Rough figures, taken from calculations and perturbed at random.

Question: For In0.5Al0.1875Ga0.3125As/AlAs0.5625Sb0.4375 on InP(110), what is the electron barrier from the first layer into the second in approximate HSE06+SOC? Answer: about 0.8 eV.
The segregation energy from the bulk obtained with approximate r²SCAN (VASP, unrelaxed) for the P dopant occupying Si site 2 in plane 2 of an amorphous Ti0.50Si0.50 contact to Si (1 Ti and 4 Si nearest neighbors, sample 26) is -0.4 eV.
Modelling hcp Er(0001) on a hexagonal TaSi2(0001) substrate with approximate r²SCAN+rVV10, one finds that the work of separation is 3.79 J/m².
For the rhombohedral GeSb2Te4(0001)/tetragonal TlInTe2(100) heterojunction, the approximate r²SCAN+rVV10 with HSE06 band edges conduction offset (film less substrate) is about -0.04 eV.
The approximate HSE06 number for the energy relative to the main interface site (as an interstitial, in the interface) of interstitial Cu at the AlN/GaN(0001) interface (sheet concentration of 2.85×10¹⁴ atoms/cm²) is about -0.02 eV.
Turning to vacancy-assisted diffusion of substitutional copper on gold sites in fcc gold (Fm-3m), the approximate r2SCAN top of the highest hop in which the guest moves amounts to 0.57 eV.
The value we adopt for the approximate HSE06 transition level above valence band (+3/+1) of the (Ga_Si–N_O) defect complex in α-quartz silica (P3221) (remark: the host may rearrange around Ga_Si–N_O(+3); Ga_Si–N_O(+3) may not be converged) is 1.03 eV.
The approximate HSE06 functional places the energy relative to the main interface site (in place of Ge, in the interior of Si0.5Ge0.5) for B_Ge or B_Si at the Si0.5Ge0.5/Si(110) interface (sheet concentration of 1.19×10¹⁴ atoms/cm²) (remark: the alloy is an ordered stand-in) at -0.07 eV.
With the approximate HSE06 functional, the binding energy (positive if they attract) (Fermi level at mid-gap) for the (Zn_In–Zr_In) defect complex in bixbyite indium oxide (Ia-3) works out to 0.36 eV.
In approximate r2SCAN, the migration barrier (in all three dimensions) associated with vacancy-assisted diffusion of substitutional rhenium on tantalum sites in bcc tantalum (Im-3m) is about 2.32 eV.
In this work, the partition energy (inside In0.25Ga0.75As less inside GaAs) for interstitial F at the In0.25Ga0.75As/GaAs(001) interface (sheet concentration of 1.56×10¹⁴ atoms/cm²) at the approximate r2SCAN level is -0.10 eV.
Within the approximate r2SCAN approximation, the segregation energy per defect for a Σ5 (100) twist grain boundary in Cu (structure 2) with a vacancy at the tight site in a 2-fold supercell takes the value -0.5 eV.
Here the electron barrier from the first layer into the second for an InxGa1−xAs (x = 0.375)/GaAs heterostructure, strained to GaAs (001) is given by approximate HSE06+SOC as 0.29 eV.
Estimated binding energy (positive if they attract) (between neutral defects) for the (F_O–Ge_Y) defect complex in cubic yttrium oxide (approximate HSE06): 2.97 eV.
For reference, the approximate r2SCAN segregation energy at the deepest site for a solid solution of bismuth in tungsten at a temperature of 600 K is -3.1 eV.
